Surrogate-model predictions

- SiC (carborundum) in P63mc, No. 186, vanadium interstitial migration, 4H, q=+3: surrogate r²SCAN migration barrier 2.73 eV
- HfO2 (hafnium(IV) oxide) in Pca21, No. 29, O interstitial paired with a substitutional Y impurity at the Hf site: ML-HSE06 E_b ((Y_Hf–O_i)³⁻ formed from Y_Hf⁻ + O_i²⁻, positive means attraction) 0.12 eV
- α-quartz silicon(IV) oxide, Na in an interstitial position paired with K in an interstitial position: ML-HSE06 E_b ((K_i–Na_i)⁰ formed from K_i⁻ + Na_i⁺, positive means attraction) 1.94 eV